Approximate values: calculated results with some random noise added.

For a system consisting of the copper interstitial at the interface between Al0.25Ga0.75N and the GaN(0001) substrate (2.85×10¹⁴ per cm²), the approximate DFT-HSE06 segregation energy (from the interior of Al0.25Ga0.75N) is -0.14 eV.
Approximate DFT-r2SCAN | P_Ge or P_Si at the Ge/Si(110) interface (1.59×10¹⁴ per cm²) | segregation energy (from the interior of Ge) | about -0.02 eV
According to approximate DFT-r2SCAN, the segregation energy (from the interior of Si) for Sb_Ge or Sb_Si at the Si0.5Ge0.5/Si(111) interface (0.65×10¹⁴ per cm²) (remark: the alloy is an ordered stand-in) equals -0.01 eV.
Within the approximate DFT-r2SCAN approximation, the segregation energy (from the interior of AlAs) for carbon occupying the arsenic site at the boundary between the AlAs layer and the underlying GaAs(001) (1.56×10¹⁴ per cm²) takes the value about -0.16 eV.
Next is phosphorus occupying the arsenic site at the boundary between the AlAs layer and the underlying GaAs(001) (0.78×10¹⁴ per cm²), where approximate DFT-r2SCAN puts the segregation energy (from the interior of AlAs) at 0.01 eV.
If you need the segregation energy (from the interior of GaN) for oxygen occupying the nitrogen site at the boundary between the Al0.25Ga0.75N layer and the underlying GaN(0001) (2.85×10¹⁴ per cm²), approximate DFT-r2SCAN gives about -0.05 eV.
